Calculated results with some random noise added

## ferroelectric orthorhombic hafnium dioxide, O self-interstitial adjacent to a substitutional Zr impurity at the Hf site (O(i)–Zr(Hf))
approximate HSE06 hybrid DFT results
association energy for neutral pair from neutral constituents (positive if bound): 0.26 eV

## 4H-silicon carbide, Si-on-C antisite adjacent to a substitutional Ge impurity at the Si site (Si(C)–Ge(Si))
approximate HSE06 hybrid DFT results
remark: Ge_Si–Si_C(+1) can rearrange into a lower defect
association energy for E_F at the VBM (positive if bound): -0.01 eV